ML-HSE06 + SOC gives the In₀.₂₅Ga₀.₇₅As₀.₅Sb₀.₅/AlₓGa₁₋ₓSb (x = 0.875) heterojunction on InP(001) (remark: this method failed a lab check) an electron barrier from the first layer into the second of 0.48 eV.

ML-HSE06 + SOC gives the InₓGa₁₋ₓAs (x = 0.125)/In₀.₁₈₇₅Al₀.₂₅Ga₀.₅₆₂₅P heterojunction on InP(110) (remark: this method failed a lab check) an electron barrier from the first layer into the second of 0.46 eV.